Read every value below as a machine-learned estimate of what the stated method would give, not as a calculation or measurement. Some random noise has been added.

If surrogate HSE06 is used for a rhenium–platinum defect pair (Re_{Ge}–Pt_{Ge}) in diamond-cubic germanium (Fd-3m), the resulting binding energy (positive if they attract) (between neutral defects) is 0.4 eV.
With exchange and correlation described by surrogate HSE06, the pair binding energy (positive if bound) for neutral pair from neutral constituents for the Ba_Ge-Ta_i associate in zinc blende SiGe (F-43m, an ordered alloy) is about 2.99 eV.
Modelling the dopant-decorated vacancy SiMg2V in α-Ge (remark: all defects neutral) with surrogate HSE06, one finds that the total vacancy-dopant binding energy is 2.65 eV.
In this work, the incremental binding energy (separate cluster and interstitial minus the combined complex, all neutral) for an extra zinc atom between lattice sites trapped by the vacancy-dopant cluster SeV in diamond-cubic Ge (Fd-3m) at the surrogate HSE06 level is about 3.91 eV.
In surrogate HSE06, the overall cluster binding energy (all species neutral, positive when more stable than the fully separated parts) associated with the ZnS2V complex in Ge is 5.3 eV.
For germanium containing the nitrogen interstitial attached to a dopant-vacancy complex of composition TeV, surrogate HSE06 gives the neutral-interstitial binding energy as about 3.0 eV.
